Estimates for ideal, clean interfaces

Formula; Theory; Remark; W_sep [J/m^2]
HfTe2 (0001) on top of Ge2ON2 (100); surrogate r²SCAN+rVV10; this method failed a lab check: work of separation; 0.4